formula, space group, theory, low-frequency dielectric constant
C7H6N4O4, No. 2, ML-r2SCAN and r2SCAN+rVV10, 4.55